Surrogate-model predictions

According to surrogate HSE06, vanadium (V, which isn't a vacancy) on Ge's site next to interstitial O in diamond-cubic Ge (Fd-3m) has a binding energy of the complex (positive = bound) for vanadium_Ge^{1-} + O_i^{0} → (vanadium_Ge-O_i)^{1-} of 0.51 eV. At the estimated HSE06 level, a pair made of the Cr interstitial and a N dopant on a C site in 4H-carborundum (P63mc) (remark: shallow levels aren't counted) shows a (3+/2+) level's depth below the conduction band minimum of 2.78 eV. At the surrogate HSE06 level, a pair made of a P dopant on a Hf site and an Al dopant on a Hf site in monoclinic hafnium(IV) oxide (P21/c) shows a binding energy of the complex (positive = bound) for Al_Hf^{0} + P_Hf^{1+} → (Al_Hf-P_Hf)^{1+} of 0.7 eV. According to estimated HSE06, a pair made of an Y dopant on a Zr site and a N dopant on an O site in monoclinic hafnium zirconate (Pc) (alloy in an ordered configuration) has a binding energy of the complex (positive = bound) for N_O^{1-} + Y_Zr^{1-} → (N_O-Y_Zr)^{2-} of -0.38 eV.